K2Mg3Ge6O16 (space group P-1); ML-r2SCAN meta-GGA; single-crystal elastic constant C12 42 GPa
Zr₃Li₅S₈ (space group P4₂/mnm); ML-r2SCAN+rVV10; absorptive part of the interband relative permittivity at 0.5 eV 1.61
Ba₇B₃₀ (space group P4/mmm); ML-r2SCAN meta-GGA; absorptive part of the interband relative permittivity at 1.25 eV 1.76
Co₃GdLaB (space group P6/mmm); ML-r2SCAN meta-GGA; light transmittance τv of a 10 nm layer 19.8 %
CdK₂I₂F₂ (space group Pc); ML-r2SCAN+rVV10 shifted to the HSE06 gap; real refractive index (589 nm) 1.82
Rh₃Mn₂ (space group C2/m); ML-r2SCAN meta-GGA; maximum local moment m_max 3.80 μ_B
KBiSb4O12 (space group P3); ML-r2SCAN meta-GGA; me* (DOS) 0.72 m_e
amorphous Ta₀.₅₂Hf₀.₂₆Ti₀.₂₂O₂.₂₆; ML-r2SCAN+rVV10 (remark: a learned potential made the glass); mean coordination of the cations 5.84
Hf2O(PO4)2 (space group C2/m), at 300 K; ML-r2SCAN meta-GGA; volumetric specific heat at constant volume 2.10 MJ/(m³ K)
AgCrSrSe₃ (space group Pnma), 300 K; ML-r2SCAN+rVV10; volumetric specific heat at constant volume 1.75 MJ/(m³ K)
Mg₂In₁₂Ga₃Si₂Ag₁₅ (space group Pccm); ML-r2SCAN meta-GGA; lowest plasma frequency ωp 4.29 eV
GdNi2In (space group P63/mmc); ML-r2SCAN meta-GGA; reflectance at the dip minimum 44.1 %